Surrogate-model predictions

With ML-HSE06, we obtain for an O_i interstitial beside an O_Si substitution in diamond cubic Si (remark: shallow levels aren't counted) a ε(+1/0) referenced to the valence band edge of 0.39 eV.